Estimated by a model fitted to DFT

the NiSb(10-10)/Nb(110) interface was studied in ML-r2SCAN+rVV10, where its work of interfacial separation equals 2.5 J m⁻².

the Ru(0001)/Rh(110) interface was studied in ML-r2SCAN+rVV10, where its work of interfacial separation equals 4.7 J m⁻².